# Surrogate-model predictions for possibly hypothetical materials

We ran ML-r2SCAN+rVV10 with HSE06 band edges on GeS(100) [Pnma]/Y₂MoO₆(100) [C2/c] and found that its Ev(GeS) - Ev(Y₂MoO₆) is 2.17 eV.

We ran an ML model of a learned potential on amorphous Si65Al26Sc9 oxynitride with 34% N and found that its density is 2.78 g/cm³.